Properties predicted by machine learning:

amorphous Zr0.9Si0.1O1.22N0.52 on monolayer WS2 | ML-r2SCAN with hybrid band edges (remark: a learned potential made the glass; this method failed a lab check) | electron barrier from the semiconductor into the insulator 1.1 eV
amorphous Ba0.8Al0.2O1.1 on GaN | ML-r2SCAN with hybrid band edges (remark: a learned potential made the glass; this method failed a lab check) | electron barrier from the semiconductor into the insulator 1.2 eV
amorphous Hf0.6Nd0.4O1.54N0.17 on GaN | ML-r2SCAN with hybrid band edges (remark: a learned potential made the glass; this method failed a lab check; 4f levels left out) | electron barrier from the semiconductor into the insulator 1.6 eV
Ti<sub>0.6</sub>Hf<sub>0.4</sub>O<sub>2</sub> in contact with SiGe<sub>3</sub> | ML-r2SCAN with hybrid band edges (remark: a learned potential made the glass; this method failed a lab check) | electron barrier from the semiconductor into the insulator 1.1 eV
N<sub>2</sub>Ti<sub>2</sub>O<sub>7</sub> in contact with AlGaAs<sub>2</sub> | ML-r2SCAN with hybrid band edges (remark: a learned potential made the glass; this method failed a lab check) | electron barrier from the semiconductor into the insulator -0.1 eV
Nb<sub>0.9</sub>Zr<sub>0.1</sub>O<sub>2.45</sub> in contact with InGaAs<sub>2</sub> | ML-r2SCAN with hybrid band edges (remark: a learned potential made the glass; this method failed a lab check) | electron barrier from the semiconductor into the insulator 1.5 eV
amorphous Y0.8Nb0.2O1.7 on 4H-SiC | ML-r2SCAN with hybrid band edges (remark: a learned potential made the glass; this method failed a lab check) | electron barrier from the semiconductor into the insulator -0.2 eV
amorphous Y0.9Hf0.1O1.55 on GaSb | ML-r2SCAN with hybrid band edges (remark: a learned potential made the glass; this method failed a lab check) | electron barrier from the semiconductor into the insulator 2.1 eV